These calculated values have been blurred a little, so none is exact

formula & space group & case & theory & remark & result \\
\hline
corundum Al$_{2}$O$_{3}$ & - & interstitial silver diffusion, singly positive & approximate r2SCAN meta-GGA & - & migration barrier (within the (0 0 1) plane) 1.27 eV \\
monoclinic HfZrO$_{4}$ & Pc & W$_\text{Hf}$–V$_\text{Zr}$ center, an ordered alloy & approximate HSE06 hybrid DFT & v_Zr can rearrange into a lower defect; a level of W_Hf–v_Zr may be missing & binding energy (positive if they attract) (Fermi level at mid-gap) 1.9 eV \\
monoclinic HfO$_{2}$ & - & F$_\text{i}$–H$_\text{i}$ center & approximate HSE06 hybrid DFT & F_i–H_i can rearrange into a lower defect & transition level above valence band (0/-2) 4.04 eV \\
alpha-quartz SiO$_{2}$ & P3$_{2}$21 & C$_\text{Si}$–F$_\text{O}$ center & approximate HSE06 hybrid DFT & - & binding energy (positive if they attract) (C_Si(0) + F_O(+1) → C_Si–F_O(+1)) 1.65 eV \\
beta-Ga2O3 & C2/m & Sn on Ga's site next to Ti on Ga's site & approximate HSE06 hybrid DFT & - & binding energy (positive if they attract) (Fermi level at mid-gap) -0.22 eV \\
4H-SiC & P6$_{3}$mc & Al$_\text{Si}$–C$_\text{i}$ center & approximate HSE06 hybrid DFT & - & transition level above valence band (0/-1) 2.02 eV \\